# Approximate values from a learned model for known or invented materials (not first-principles results)

Q: What does ML-r2SCAN+rVV10 give for amorphous Sn38Ni26Ge24Ga12 oxide (remark: a learned potential made the glass)?
A: The mass density ρm is 5.72 g/cm3.

Task: estimate the ML-HSE result for a (110) slab of Sr2Hf3O8 (strontium hafnium oxide) (C2/m) (from the bulk band edges).
Answer: VBM depth below vacuum 6.84 eV

Task: estimate the ML-r2SCAN+rVV10 and HSE06 result for NiS2O5 (I-43m).
Answer: static dielectric constant 5.15

Q: What does ML-r²SCAN give for IrCo/a-SiO2 (remark: a learned potential made the glass; this method failed a lab check)?
A: The EWF is 4.71 eV.

Task: estimate the ML-HSE result for Y_La in La4Zr3O12 (lanthanum zirconium oxide) (P1) (remark: further charges may be stable).
Answer: (+/0) CTL above the VBM 0.79 eV

Q: What does ML-r2SCAN+rVV10 give for a cubic LaTe (100)/tetragonal Cu2HgGeS4 (001) junction (remark: this method failed a lab check)?
A: The ideal work of separation is 1.55 J m-2.

Task: estimate the ML-HSE result for Sr3Cu2As4 (C2/m).
Answer: predicted band gap 0.00 eV

Q: What does ML-r2SCAN+rVV10 give for TiAl(101) on SrF2(110) (fluorite structure) (remark: this method failed a lab check)?
A: The ideal work of separation is 0.66 J m-2.

Q: What does ML-r²SCAN give for a (10-1) slab of Hf4CdSi4 (hafnium cadmium silicide) (C2/m)?
A: The work function φ is 4.12 eV.

Q: What does ML-r2SCAN+rVV10 give for the K-terminated cubic perovskite-type KMgF3 (001)–Pt (001) interface (remark: this method failed a lab check)?
A: The ideal work of separation is 0.40 J m-2.

Task: estimate the ML-r2SCAN+rVV10 with HSE06 band edges result for Pd(111) on MgWO4(−111) (wolframite structure).
Answer: φBn 1.34 eV

Q: What does ML-r2SCAN+rVV10 give for the (100) CdSn3Nb4O12F4 surface (P-1)?
A: The VBM depth below vacuum is 6.39 eV.

Q: What does ML-r²SCAN give for La3Se4 on CdTe(001)?
A: The interface energy E_int is 0.07 J m-2.

Q: What does ML-r²SCAN give for ScPtP (scandium platinum phosphide) (F-43m)?
A: The bulk elastic modulus is 143 GPa.

Q: What does an ML model of a learned potential give for Si0.53Ti0.28Mg0.19O1.81 glass?
A: The ρ_mass is 2.78 g/cm3.

Task: estimate the ML-HSE result for Ga21Ge19Si19Te41 glass (remark: a learned potential made the glass).
Answer: predicted energy gap excluding band tails 1.62 eV